Surrogate-model predictions for possibly hypothetical materials (not simulated directly)

We ran an ML model of the study of adsorption in HSE06 (starting from r²SCAN's structures) on the (10-10) surface of Zr2Ta8Ti14W7C30 [P63/mmc] and found that its HSE06 adsorption energy of H is -0.97 eV. We ran ML-HSE06 on RbY2Cu2Pd3Se11 [P-42m] and found that its estimated energy band gap is 0.00 eV. We ran ML-r²SCAN on the (001) surface of Zr4MnCu3 [P4/mmm] and found that its work function Φ is 4.17 eV. When Ba4Pd(CN2)4F2 [P21/c] is calculated with ML-r²SCAN, the static dielectric constant ε_0 is 10.4.